Rough figures, taken from calculations and perturbed at random.

The binding energy (positive if they attract) (Li_Mg(-1) + N_O(0) → Li_Mg–N_O(-1)) for the (N_O + Li_Mg) complex in rock salt magnesium oxide, according to approximate PBE0, is 0.3 eV.
At the approximate r²SCAN level, the binding energy (positive if they attract) (Ti_Hf(0) + N_i(-1) → Ti_Hf–N_i(-1)) for the (N_i + Ti_Hf) complex in monoclinic hafnium oxide (remark: Ti_Hf–N_i can rearrange into a lower defect; N_i can rearrange into a lower defect) is about 0.31 eV.
In the approximate HSE description of the (H_i + H_i) complex in zinc blende gallium arsenide, the binding energy (positive if they attract) (Fermi level at the conduction band's bottom) is about 1.51 eV.
Our approximate HSE estimate of the binding energy (positive if they attract) (Fermi level at the valence band's top) for the (V_Al + Y_Al) complex in wurtzite aluminum nitride (remark: Y_Al–v_Al(+1) can rearrange into a lower defect; Y_Al–v_Al can rearrange into a lower defect; the host may rearrange around Y_Al–v_Al(+1); v_Al can rearrange into a lower defect) is 0.1 eV.
With the approximate HSE functional, the binding energy (positive if they attract) (Fermi level at the conduction band's bottom) for the (Mg_Hf + Al_Hf) complex in ferroelectric orthorhombic hafnium oxide works out to about -0.1 eV.
In the approximate HSE description of the (W_Hf + Lu_Hf) complex in monoclinic hafnium oxide, the binding energy (positive if they attract) (Lu_Hf(-1) + W_Hf(+2) → Lu_Hf–W_Hf(+1)) is 1.01 eV.
Evaluating the binding energy (positive if they attract) (Si_Hf(0) + W_Hf(+2) → Si_Hf–W_Hf(+2)) for Si on Hf's site next to W on Hf's site in monoclinic HfO2 (P21/c) with approximate r²SCAN gives about 0.7 eV.
Our approximate HSE estimate of the binding energy (positive if they attract) (Fermi level at the valence band's top) for In on Si's site next to interstitial Fe in diamond cubic Si (Fd-3m) is about 0.72 eV.
This section concerns the (Ge_Al + Ca_Al) complex in 2H-aluminum nitride, whose binding energy (positive if they attract) (Ca_Al(-1) + Ge_Al(+1) → Ca_Al–Ge_Al(0)) in approximate HSE is about 0.4 eV.
In the case of the (N_O + Al_Si) complex in zircon (ZrSiO4) (remark: the host may rearrange around N_O(+4)), the binding energy (positive if they attract) (Al_Si(-1) + N_O(+4) → Al_Si–N_O(+3)) from approximate HSE is 3.82 eV.
Question: For the (O_i + Al_Ga) complex in beta-gallium oxide (C2/m, No. 12) (remark: the host may rearrange around Al_Ga–O_i(+2)), what is the binding energy (positive if they attract) (Al_Ga(0) + O_i(+1) + h⁺ → Al_Ga–O_i(+2)) in approximate HSE? Answer: -0.1 eV.
At the approximate r²SCAN level, the binding energy (positive if they attract) (Mg_Si(-1) + C_i(+2) → Mg_Si–C_i(+1)) for the (C_i + Mg_Si) complex in 4H-silicon carbide (remark: Mg_Si–C_i can rearrange into a lower defect) is 2.17 eV.
We report the approximate r²SCAN binding energy (positive if they attract) (Ca_La(-1) + N_O(+2) → Ca_La–N_O(+1)) for the (N_O + Ca_La) complex in rhombohedral lanthanum aluminate (R-3c, No. 167) (remark: the host may rearrange around Ca_La–N_O(+1); the host may rearrange around N_O(+2)) as 0.77 eV.
Density functional theory with approximate PBE0 puts the binding energy (positive if they attract) (Sc_Mg(+1) + v_Mg(0) → Sc_Mg–v_Mg(+1)) for Sc on Mg's site next to a vacancy of Mg in MgO (Fm-3m) at about 0.26 eV.
The short answer is that the approximate PBE0 binding energy (positive if they attract) (Ta_Sn(+1) + v_Sn(-4) → Ta_Sn–v_Sn(-3)) for Ta on Sn's site next to a vacancy of Sn in rutile SnO2 (P42/mnm) (remark: Ta_Sn–v_Sn can rearrange into a lower defect; v_Sn(-4) may not be converged; v_Sn can rearrange into a lower defect) is 2.9 eV.
Result for the (Ti_Mg + Ga_Mg) complex in periclase (magnesium oxide), approximate HSE level, binding energy (positive if they attract) (Fermi level at the conduction band's bottom): 0.07 eV.
Q: What is the approximate HSE binding energy (positive if they attract) (Fermi level at the valence band's top) for the (N_O + Al_Si) complex in sinoite (disilicon dinitride oxide)? A: 0.32 eV.
We report the approximate HSE binding energy (positive if they attract) (Fermi level at the conduction band's bottom) for the (Sc_Si + P_C) complex in 4H-silicon carbide as about 0.89 eV.
